Compound  Symmetry  Functional  Remark  Result
Na4MgCdGa2S8  P1  ML-HSE  -  predicted E_gap 2.95 eV
Lu2Al3B3O12 (10-12)  P63/mcm  ML-r²SCAN  -  γ_surf 1.53 J/m^2
amorphous SiO2–HfO2 dielectric stack incorporating a layer of V–Sc–O with cation fractions of 50% V and 50% Sc  -  ML-r²SCAN  a learned potential made the glass; this method failed a lab check; the HfO2 is largely crystalline  Vth shift -0.156 V
melt-quenched amorphous Fe–Co–Zr–B (55 at.% Fe, 24 at.% Co, 11 at.% Zr and 10 at.% B)  -  ML-r²SCAN  a learned potential made the glass  mass density ρm 7.62 g/cm3
BaW2S3(PS4)(P2S7)  Cc  ML-r2SCAN+U and HSE06  -  high-frequency dielectric constant 5.02
amorphous ScTaO4 on top of Si3Ge  -  ML-r2SCAN with hybrid band edges  a learned potential made the glass; this method failed a lab check  conduction band offset (ScTaO4 minus Si3Ge) 1.24 eV
NbP (116)  I-42d  ML-r²SCAN  -  E_vac − EF 4.16 eV
tetragonal BaTiO3(110)/LiAlGe(110) heterostructure  -  ML-r2SCAN+rVV10 with HSE06 band edges  -  valence band offset Ev(BaTiO3) − Ev(LiAlGe) -3.60 eV
amorphous Al0.7Zr0.3O0.66N0.66 on top of single-layer WSe2  -  ML-r2SCAN with hybrid band edges  a learned potential made the glass; this method failed a lab check  conduction band offset (Al0.7Zr0.3O0.66N0.66 minus WSe2) 0.95 eV
La4Mg6Nb3GaN14  P21/c  ML-r²SCAN  -  high-frequency dielectric constant 6.30
LiHfS2  P63/mmc  ML-r²SCAN  -  shear modulus G 44.6 GPa
C8H14F4O6As2  P-1  ML-r2SCAN+rVV10  -  hole effective mass 9.4 m_0